Estimated by a model fitted to DFT

Q: What does surrogate HSE06 give for substitutional hafnium on the aluminum sublattice paired with a nitrogen atom occupying an arsenic site in zinc-blende AlAs (remark: shallow levels aren't counted)?
A: The transition level above valence band (+1/0) is 1.71 eV.

Q: What does ML-HSE06 give for one H atom in an interstitial position as a nearest neighbour of interstitial Fe in bulk 2H-MoS2 (remark: shallow levels aren't counted)?
A: The energy of the +1/0 transition above the valence band top is 1.09 eV.

Q: What does estimated HSE06 give for an extra Ni atom between lattice sites and the Cu_Ga substitutional defect on neighbouring sites in zinc-blende GaAs (remark: shallow levels aren't counted)?
A: The transition level above valence band (0/-1) is 0.7 eV.

Task: estimate the surrogate HSE06 result for the Zr-on-Mg substitution and N substituting for O side by side in rock-salt MgO (remark: shallow levels aren't counted).
Answer: transition level above valence band (+2/+1) 0.73 eV

Task: estimate the estimated HSE06 result for the B_Al substitutional defect immediately neighbouring interstitial Mn in wurtzite AlN (remark: shallow levels aren't counted).
Answer: 0/-1 ionization level above the VBM 5.33 eV

Q: What does ML-predicted HSE06 give for Cl in place of one S atom next to W replacing a Zn atom in cubic ZnS (remark: shallow levels aren't counted)?
A: The 0/-1 level, VBM-referenced is 2.75 eV.

Q: What does surrogate HSE06 give for W on Hf's site next to interstitial Hf in ferroelectric orthorhombic HfO2 (remark: shallow levels aren't counted)?
A: The energy of the +6/+5 transition above the valence band top is 2.14 eV.

Task: estimate the estimated HSE06 result for the Be_Ga-P_O complex in monoclinic Ga2O3 (remark: shallow levels aren't counted).
Answer: thermodynamic charge transition level (0/-1) from the valence band 3.07 eV